README: all listed values are machine-learned estimates of what the stated method would give and should not be cited as calculations or measurements. Some random noise has been added.

The relaxed work of separation (cost per unit area of detaching the film, with the impurity on the more favourable face) obtained with ML-predicted r2SCAN for Ni(111) bonded to Ta-ended TaN(0001) (tungsten carbide structure) with C at 0.62 monolayer coverage in between (remark: not checked against measurements) is 5.21 J/m².
Q: What is the ML-predicted r2SCAN+rVV10 relaxed separation work for Os(0001) on TiO2(100) (rutile structure) with a sheet density of 7.4e14 F atoms per cm² where the two meet (remark: this method failed a lab check: a work of adhesion's change between two substrates)? A: 2.1 J/m².
Checked the ML-predicted r2SCAN separation energy per unit area (after relaxation, impurity kept on the side that minimizes the energy) for Ir(111)/baddeleyite-type ZrO2(-111) with an amount of S equivalent to 0.29 ML between film and substrate (remark: not checked against measurements) and got 0.2 J/m2.
The ML-predicted r2SCAN+rVV10 data give the relaxed work of separation for NiAl(110)/ReB2(11-20) (rhenium diboride structure) with an amount of Mg equivalent to 1/2 ML between film and substrate (remark: this method has passed no lab check, and failed one on pairs that react) as about 2.1 J/m².
